Estimates, from a fitted model

ML-estimated band-gap energy [eV]
CdAl<sub>0.1</sub>In<sub>3.9</sub>P<sub>4</sub>S (R3m): 1.43
K<sub>2</sub>ZrTe<sub>3</sub> (Pnma): 1.22
HfLi2S3: 2.78
GeBrO (Pmmn): 3.78
Tb<sub>0.99</sub>Eu<sub>0.01</sub>H<sub>3</sub>O<sub>3</sub>: 5.51
TbTiTa<sub>0.95</sub>Sc<sub>0.05</sub>O<sub>6</sub>: 3.54
Cd<sub>3</sub>In<sub>4</sub>S<sub>9</sub>: 2.48
TlV<sub>1.8</sub>Co<sub>0.2</sub>Br<sub>3</sub>O<sub>13</sub>: 2.20
CeSmCuSe<sub>3</sub>: 1.27
TiCo<sub>0.96</sub>Ni<sub>0.04</sub>O<sub>3</sub>: 2.27
ZnTe<sub>0.95</sub>Se<sub>0.05</sub> (F-43m): 2.22
TbRh3O6: 1.56
Rb2AgBiF6 (Fm-3m): 3.62
BaGa2SiSe6: 2.82
Ga<sub>4</sub>GeSe<sub>7</sub>: 2.48
Tl<sub>3</sub>PbBi<sub>3</sub>S<sub>7</sub>: 0.48
Sr<sub>2</sub>GaSeO<sub>6</sub>: 3.55
ErAgTe<sub>2</sub>: 1.23
YbP<sub>2</sub>: 0.70
As<sub>0.96</sub>P<sub>0.04</sub>: 0.71
Ba<sub>2</sub>SmGaTe<sub>8</sub>Se<sub>9</sub>: 0.90
La2Nb0.1Sb0.9O2: 0.70
Li<sub>2</sub>Ca<sub>3</sub>(SeO<sub>3</sub>)<sub>4</sub>: 5.19
CsGdNiS₃: 1.76
Ca<sub>2</sub>LaInTe<sub>5</sub> (Cmc2<sub>1</sub>): 1.38
MgBi<sub>2</sub>S<sub>4</sub> (R-3m): 1.17
MgTi<sub>2</sub>(AsO<sub>5</sub>)<sub>2</sub>: 3.24
FeSe<sub>0.6</sub>S<sub>0.4</sub>: 0.83
Sc(KS)<sub>3</sub>: 2.93
SbF (C2/m): 1.56
Cu0.252Ag0.168Bi2Se3: 0.64
Pr3AsWO9: 3.41